Surrogate-model predictions for materials that may not exist

crystal & method & remark & predicted Tauc gap [eV] \\
\hline
melt-quenched amorphous In$_{31}$Si$_{21}$Se$_{48}$ (at.%) & ML-r2SCAN with HSE06's shift & a learned potential made the glass; this method failed a lab check & 1.15 \\